Estimated by a model fitted to DFT

At the surrogate r²SCAN+rVV10 level, P63/mmc Tm(10-10) on P4/nmm ZrS(001) shows a work of separation of 1.86 J/m². According to surrogate r²SCAN+rVV10, a film of hexagonal YGa₂(10-11) on tetragonal TiH₂(101) has a work of separation of 1.96 J/m². According to surrogate r²SCAN+rVV10, Pm-3n Mo3Si(100) on P6/mmm YB2(10-11) has a work of separation of 4.18 J/m². At the surrogate r²SCAN+rVV10 level, P63/mmc Tm(0001) on P63/mmc Os(10-10) shows a work of separation of 4.74 J/m². At the surrogate r²SCAN+rVV10 level, a film of tetragonal Mn₂Au(103) on WC-type MoP(10-10) shows a work of separation of 2.85 J/m². At the surrogate r²SCAN+rVV10 level, a film of cubic PtP₂(110) on tetragonal CuBSe₂(101) shows a work of separation of 1.48 J/m². At the surrogate r²SCAN+rVV10 level, a film of hexagonal TiB₂(10-11) on cubic CsAu(110) (remark: this method failed a lab check: work of separation) shows a work of separation of 1.07 J/m². According to surrogate r²SCAN+rVV10, a film of hexagonal CuS(0001) on tetragonal CaO₂(001) (remark: this method failed a lab check: work of separation) has a work of separation of 0.72 J/m². According to surrogate r²SCAN+rVV10, a film of cubic ZrIr₃(110) on tetragonal Ba₂ZnN₂(101) (remark: this method failed a lab check: work of separation) has a work of separation of 2.13 J/m². At the surrogate r²SCAN+rVV10 level, a film of oP₁₀-CrB₄(100) on hexagonal Si₃N₄(10-10) (remark: this method failed a lab check: work of separation) shows a work of separation of 3.4 J/m². According to surrogate r²SCAN+rVV10, a film of cubic Fe(110) on cubic ZnGa₂O₄(110) (remark: this method failed a lab check: work of separation) has a work of separation of 2 J/m². At the surrogate r²SCAN+rVV10 level, a film of cubic HfRu(100) on half-Heusler ThNiSn(110) (remark: this method failed a lab check: work of separation) shows a work of separation of 3.81 J/m². At the surrogate r²SCAN+rVV10 level, a film of fcc Al(100) on orthorhombic Pd₃Te₂(010) shows a work of separation of 2.62 J/m². At the surrogate r²SCAN+rVV10 level, Pm-3m TiRu(100) on C2/m BiSe2(100) (remark: this method failed a lab check: work of separation) shows a work of separation of 3.44 J/m². According to surrogate r²SCAN+rVV10, a film of hexagonal TiB₂(10-11) on fcc Al(110) has a work of separation of 2.65 J/m². At the surrogate r²SCAN+rVV10 level, P63mc MoN(10-10) on Pm-3m TiRu(110) shows a work of separation of 4.42 J/m².